amorphous W63Si29Al8 by ML-r2SCAN (remark: a learned potential made the glass) => density 13.9 g/cm^3
rhombohedral CoBO3(11-20) surface [R-3c] by ML-r2SCAN+U+rVV10 => VBM depth below vacuum 7.3 eV
La2AsI2 [R-3m], (0001) surface by ML-r2SCAN+rVV10 => workfunction 4.2 eV
tetragonal KBaP [P4/nmm] by ML-GW (G0W0 from r2SCAN) => estimated bandgap 1.8 eV